LaCoScAs2 (space group P4/nmm)
functional: ML-r²SCAN
bulk modulus under hydrostatic loading: 92 GPa

LaP3O9 (space group C2)
functional: ML-HSE06
estimated minimum vertical gap between the valence and conduction bands: 7.58 eV

Cs5BaPb6Mn6Bi12 (space group Pmmm)
functional: ML-r²SCAN
largest atomic magnetic moment: 4.3 Bohr magnetons

Mn3ZnFeAg2Sn3Ge4 (space group Pbcm)
functional: ML-r²SCAN
cohesive energy: 3.31 eV/atom

PdBa2In2 (space group R-3m)
functional: ML-r²SCAN
optical dielectric constant (real part, 633 nm): -3.5

Y5Pd4Au (space group P4/mmm)
functional: ML-r²SCAN
ε_2^inter(1.25 eV): 9.5

MnRhIr (space group P3m1)
functional: ML-r²SCAN
universal elastic anisotropy index: 0.52

LaYNi2Pd2N2 (space group P4mm)
functional: ML-r²SCAN
ratio of absorption cross-section to particle volume for a small sphere suspended in water at wavelengths of 400 to 700 nm: 18.9 μm²/μm³